| compound | space group | case | method | result |
|---|---|---|---|---|
| orthorhombic Cd3Cs2TeS3 | No. 33 | - | ML-r²SCAN+rVV10 | mean phonon frequency 125 cm-1 |
| cubic GaU3 | No. 221 | - | ML-PBEsol | Young's modulus 160 GPa |
| rhombohedral CrGeTe3 | No. 148 | temperature: 300 K | ML-r²SCAN+rVV10 | median lifetime (heat carriers) 45 ps |
| orthorhombic ThCrAgS4 | No. 74 | - | ML-r2SCAN | universal anisotropy index 0.6 |